Surrogate-model predictions for materials that may not exist (not simulated directly).

We ran ML-r2SCAN meta-GGA on Co2Al2Ga (C2/m) and found that its absorption of a small sphere in water (700 to 1350 nm) is 5.8 μm²/μm³.
We ran ML-r2SCAN with HSE06 band edges on a chlorine substitutional on oxygen (Cl_O) in LaZnAsO (P4/nmm) (growth conditions most conducive to defect formation) (remark: further charges may be stable) and found that its formation energy with Fermi level at valence band top (charge 0) is 2.1 eV.
We ran ML-r2SCAN+rVV10 on K2NbCl6 (potassium hexachloroniobate(IV)) (Fm-3m) and found that its electron density of states mass is 3 m_e.
We ran ML-r2SCAN shifted to the HSE06 gap on Na2Li8MgPaS8 (P2/m) and found that its birefringence at 589 nm is 0.05.